# Surrogate-model predictions for possibly hypothetical materials

Sr8Ce3RuF44 [P1] / ML-HSEsol / predicted band gap: 2.48 eV
InxAl1−xAs (x = 0.5625)/In0.4375Al0.5625As0.9375Sb0.0625, (001) orientation, at the in-plane lattice constant of InP / ML-HSE06 + spin-orbit coupling (remark: this method failed a lab check) / hole barrier from the first layer into the second: -0.04 eV
Ca3SiS5 [C2/m], S_i / ML-DD-RSH-CAM (remark: further charges may be stable) / transition level above valence band (+1/0): 1.02 eV
Y2AlZn9Cu11Ge3 [F-43m] / ML-DFT (r2SCAN) / bulk modulus: 118 GPa